Estimated by a model fitted to DFT

[surrogate DFT-r2SCAN] monoclinic zirconium dioxide (space group P21/c), V_O-mediated Se_O diffusion, q = -2: migration barrier = 3.11 eV